Surrogate-model predictions for materials that may not exist (not first-principles results)

We ran ML-r2SCAN+U and HSE06 on CuCoF₃ (space group Pmn2₁) and found that its static dielectric constant κ is 7.

We ran ML-r²SCAN on KRbLiAlP₂ (space group C2/m) and found that its static dielectric constant κ is 11.

When YAuO₂ (space group P6₃/mmc) is calculated with ML-HSE, the static dielectric constant κ is 11.

We ran ML-r2SCAN+U, with HSE06's ε∞ on K2MnF6 (space group P42/mnm) and found that its static dielectric constant κ is 5.2.

When orthorhombic LuAP is calculated with ML-HSE, the static dielectric constant κ is 16.

When SnNi(BO₃)₂ (space group R3̄) is calculated with ML-r2SCAN+U, with HSE06's ε∞, the static dielectric constant κ is 8.

We ran ML-r2SCAN+rVV10 on Li₃Y₄AgTe₈ (space group Pmn2₁) and found that its static dielectric constant κ is 15.

When Zn₃₂Ta₁₅VO₇₂ (space group P3) is calculated with ML-r²SCAN, the static dielectric constant κ is 27.

When olivine-type calcium orthogermanate is calculated with ML-r2SCANh, the static dielectric constant κ is 8.

When Pa₉Al₂InP₁₂N₆ (space group P1) is calculated with ML-r2SCANh, the static dielectric constant κ is 33.

We ran ML-r2SCANh on InAl3P4 (space group P-43m) and found that its static dielectric constant κ is 10.

When Na₂LiAl₂(PO₄)₃ (space group I4₁/acd) is calculated with ML-r2SCANh, the static dielectric constant κ is 8.

When Sb2O(SO4)2 (space group P41212) is calculated with ML-r²SCAN, the static dielectric constant κ is 19.

We ran ML-r²SCAN on S₂RuH₆ (space group Fm3̄m) and found that its static dielectric constant κ is 8.

When Ca₂ZnO₃ (space group Cmc2₁) is calculated with ML-r2SCANh, the static dielectric constant κ is 8.

When SrSb2O4 (space group P63/mcm) is calculated with ML-r²SCAN, the static dielectric constant κ is 10.

We ran ML-r²SCAN on LiYZnWN₄ (space group I4̄) and found that its static dielectric constant κ is 15.

We ran ML-r²SCAN on PbHgF4 (space group R3) and found that its static dielectric constant κ is 26.

When K₃(TeO₄)F (space group I4/mcm) is calculated with ML-r²SCAN, the static dielectric constant κ is 7.

When KMnP (space group P4/nmm) is calculated with ML-r2SCAN+rVV10 and HSE06, the static dielectric constant κ is 9.

We ran ML-r2SCAN and r2SCAN+rVV10 on Ag₇BiSbP₇Se₁₈ (space group P2₁2₁2₁) and found that its static dielectric constant κ is 15.

We ran ML-r²SCAN on LiTlCu₂As₂O₈ (space group P1̄) and found that its static dielectric constant κ is 12.

When Ac6NpO12 (space group Pmn21) is calculated with ML-PBEsol+U, the static dielectric constant κ is 18.

When Sr₆Se₅S (space group C2/m) is calculated with ML-r2SCAN and r2SCAN+rVV10, the static dielectric constant κ is 10.

When Rb₄U₃O₁₀ (space group Cmmm) is calculated with ML-r2SCAN+U and HSE06, the static dielectric constant κ is 15.

We ran ML-r²SCAN on NaLi₃GeO₄ (space group I4₁/a) and found that its static dielectric constant κ is 8.

When ZrTi3O8 (space group P2) is calculated with ML-HSE, the static dielectric constant κ is 54.

When AuGa₇O₁₂ (space group P1̄) is calculated with ML-r²SCAN, the static dielectric constant κ is 12.

We ran ML-r²SCAN on CaAuO₂ (space group Cmce) and found that its static dielectric constant κ is 15.

We ran ML-r²SCAN on Ba₄GeSiAs₄O₁₄ (space group P4̄) and found that its static dielectric constant κ is 10.

When Si16BC14N (space group Pmm2) is calculated with ML-r²SCAN, the static dielectric constant κ is 10.

We ran ML-r²SCAN on Al₃Bi₃H₈F₁₀ (space group C2/c) and found that its static dielectric constant κ is 11.